| crystal | space group | case | functional | total magnetic moment difference (cell with one vacancy minus perfect cell) [μB] |
|---|---|---|---|---|
| KPb3Sr4Se4Ta4O24 | P-43m, cubic | neutral vacant O site | ML-r2SCAN | 0.002 |
| K3IrO4 | P2/c | neutral O vacancy | ML-r2SCAN+U | 0.008 |
| Nb7Zr17C13N7 | P4/mmm, tetragonal | neutral vacant N site | ML-r2SCAN | 0.000 |
| Pt4Sc4Re | I4/mmm, tetragonal | neutral vacant Sc site | ML-r2SCAN | 0.002 |
| Ba2NiWO6 | I4/m | neutral O vacancy | ML-r2SCAN+U | 0.008 |
| InRh3SiTe2 | R-3m, rhombohedral | neutral vacant Te site | ML-r2SCAN+rVV10 | 0.002 |
| ZnLaGeC | P4/nmm, tetragonal | neutral vacant C site | ML-r2SCAN | -0.003 |
| Tl3GeSe3 | P-1 | neutral Se vacancy | ML-r2SCAN+rVV10 | 0.002 |
| GdF3 | Pnma | neutral Gd vacancy | ML-r2SCAN+rVV10 | 1.407 |
| Ti9Hf6Sb3N7 | P3m1, trigonal | neutral vacant N site | ML-r2SCAN | 0.002 |
| BeTa2Si | P2_1/m, monoclinic | neutral vacant Be site | ML-r2SCAN | 0.002 |
| Zn4HgTeSe4 | I-4m2, tetragonal | neutral vacant Zn site | ML-r2SCAN | 0.001 |
| CuInN2 | I-42d | neutral Cu vacancy | ML-r2SCAN | 0.005 |
| MoLu2O6 | P2/m, monoclinic | neutral vacant O site | ML-r2SCAN | 1.418 |
| Zn2TeS | R3m, rhombohedral | neutral vacant Zn site | ML-r2SCAN+rVV10 | 0.001 |
| Nb3Se4 | R-3, rhombohedral | neutral vacant Se site | ML-r2SCAN | 0.005 |
| Co3KO4 | Pm-3n, cubic | neutral vacant O site | ML-r2SCAN | 0.014 |
| InCaN | P4/nmm, tetragonal | neutral vacant N site | ML-r2SCAN | 0.000 |
| AlAgTe4 | P2/m, monoclinic | neutral vacant Ag site | ML-r2SCAN | 0.001 |
| copper cadmium tin sulfide (Cu2CdSnS4) | Pmn2_1, orthorhombic | neutral vacant Cu site | ML-r2SCAN | 0.000 |
| Hf9Li17N17 | P3m1, trigonal | neutral vacant N site | ML-r2SCAN | 0.002 |
| Ca4BaSe5 | I4/mmm, tetragonal | neutral vacant Se site | ML-r2SCAN | 0.005 |
| Cd3Se2Te | Cc, monoclinic | neutral vacant Se site | ML-r2SCAN+rVV10 | -0.001 |
| AlSO4F | P-1, triclinic | neutral vacant O site | ML-r2SCAN | 0.001 |